A fitted model's guesses for possibly hypothetical materials

Li₂MgSi in P4̄3m, cubic, P incorporated on the Si sublattice, growth conditions most conducive to defect formation by ML-r2SCAN with HSE06 band edges (remark: further charges may be stable) → defect formation energy E^f for a mid-gap Fermi level 0.7 eV
GaSb in F4̄3m, cubic, (110) surface plane by an ML model of the study of adsorption in HSE06+D4 (starting from r2SCAN's structures) → O* adsorption energy ΔE_ads (hybrid DFT, HSE06+D4) 0.9 eV
La₂As in I4/mmm, tetragonal by ML-r2SCAN+rVV10 → bulk modulus K 58 GPa
a-Y₀.₆₆W₀.₃₄ by ML-r2SCAN meta-GGA (remark: a learned potential made the glass) → formation energy per atom (E_form) 0.3 eV per atom
Mg2Al2Se5 in P-3m1, S on Se's site, in the growth that favours it most by ML-r2SCAN+rVV10 with HSE06 band edges (remark: further charges may be stable) → defect formation energy E^f for a mid-gap Fermi level 0.0 eV
Dy₂CuB₄O₁₀ in Cmmm, orthorhombic by ML-r2SCAN and HSE06 → electronic dielectric constant 3.5
Cs₃NaCu₂Te₂S in Cmcm, orthorhombic by ML-r2SCAN+rVV10 → direction-averaged coefficient of linear thermal expansion (CLTE) at 300 K 25 10⁻⁶/K
amorphous La51Al27Ti22 oxide by ML-r2SCAN+rVV10 (remark: a learned potential made the glass) → formation energy per atom (E_form) -3.6 eV per atom
Dy2MgS4 in I-4m2 by ML-r2SCAN meta-GGA → formation energy -2.2 eV per atom
interface between LaSi and H-terminated diamond(110) by ML-r2SCAN meta-GGA → interface energy E_int 0.1 J m-2
tetragonal BaWO₄(001) covered by body-centered tetragonal In(001) by ML-r2SCAN+rVV10 with HSE06 band edges (remark: this method failed a lab check) → Schottky barrier Φn 1.6 eV
Sc₃BiO₇ in Cmcm, orthorhombic by ML-r2SCAN meta-GGA → static dielectric constant κ 32